At the ML-r2SCAN with hybrid band edges level, amorphous Tm0.9Zr0.1O1.55 on InGaAs2 (remark: a learned potential made the glass; this method failed a lab check; 4f levels left out) shows a conduction band step from InGaAs2 to Tm0.9Zr0.1O1.55 of 2.7 eV.
According to ML-r2SCAN, HUSbO6 in P21/c has a me* of 21 mₑ.